Provenance: each value below was estimated by a machine-learned model emulating the named method, and none was calculated or measured. Some random noise has been added.

Our ML-r2SCAN estimate of the segregation energy (energy change on moving the dopant from inside the semiconductor to its most stable interface site) for the Ti (hcp)/SiGe(110) heterointerface hosting Co at an interstitial site (remark: an idealized interface) is about -2.9 eV.
Within the ML-r2SCAN approximation, the interface segregation energy for the Zn_i defect at an interface site in the NbGe2/Si(111) stack (remark: an idealized interface) takes the value about -2.7 eV.
The ML-r2SCAN data give the interface segregation energy for B on a host lattice site at the interface of Si(001) with an overlayer of Hf5Ge3 (remark: an idealized interface) as about -0.8 eV.
The interface segregation energy obtained with ML-r2SCAN for the WGe2 (MoSi2 type)/Si(001) heterointerface hosting the Ru_i defect (remark: an idealized interface) is about -1.7 eV.
Evaluating the segregation energy (minimum dopant energy over interface sites minus its energy within the semiconductor) for Se on the Si sublattice at the interface between Hf5Ge3 (Mn5Si3 type) and Si(110) (remark: an idealized interface) with ML-r2SCAN gives about -2.5 eV.
